formula & symmetry & case & functional & result \\
\hline
CsMgZnF6 & Cm & - & ML-r²SCAN & predicted energy gap 0.1 eV \\
monoclinic B₂WO₆ & C2 & (0 0 1)-oriented surface & ML-r2SCAN+rVV10 & γ_surf 0.3 J/m^2 \\
monoclinic HgAg₂SiTe₂S₂ & C2 & - & ML-r²SCAN & static εr 16 \\
trigonal GeO₂(10-10)/HfO₂(011) [Pbca] heterointerface, fit 2 & - & - & ML-r2SCAN+rVV10 with HSE06 band edges & valence-band edge of GeO₂ above that of HfO₂ -0.7 eV \\
HfNb2Mo & Immm & - & ML-r2SCAN, from the Fermi surface & mean plasma energy ħω_p 6.1 eV \\
TiO2 & Pa-3 & (100) surface, from the bulk band edges & ML-HSE & ionization energy 8.5 eV \\
cubic calcium manganese tin oxide (CaMn₃Sn₄O₁₂) & Im-3 & - & ML-r2SCAN+U & effective mass of holes 9 m_e \\
orthorhombic sodium lithium oxide (NaLiO₂) & Cmme & - & ML-r2SCAN+rVV10, averaged at 300 K & average effective mass of holes 2.7 m_e \\